Estimates for ideal, clean interfaces

1. Nb4O5(100)/CuAu(110) junction: ML-estimated r2SCAN+rVV10 interfacial work of separation 2.68 J m-2
2. Ta2C(0001)/Ta(110) junction: ML-estimated r2SCAN+rVV10 interfacial work of separation 5.83 J m-2
3. BaHI(001)/WSe2(0001) junction: ML-estimated r2SCAN+rVV10 interfacial work of separation 0.18 J m-2
4. hexagonal La(0001)/MoC(11-20) junction: ML-estimated r2SCAN+rVV10 interfacial work of separation 3.25 J m-2
5. Pm-3m Sc3InN(110) on P-3m1 HfS2(0001): ML-estimated r2SCAN+rVV10 (remark: this method failed a lab check: work of separation) interfacial work of separation 1.65 J m-2
6. Ag(111)/NaHF2(11-20) junction: ML-estimated r2SCAN+rVV10 (remark: this method failed a lab check: work of separation) interfacial work of separation 0.37 J m-2
7. Tb(10-10)/AlInN2(100) [wurtzite (11-20)] junction: ML-estimated r2SCAN+rVV10 (remark: this method failed a lab check: work of separation) interfacial work of separation 3.07 J m-2
8. P4/mmm NbRu(110) on I4/mmm Ba2ZrS4(001): ML-estimated r2SCAN+rVV10 (remark: this method failed a lab check: work of separation) interfacial work of separation 1.66 J m-2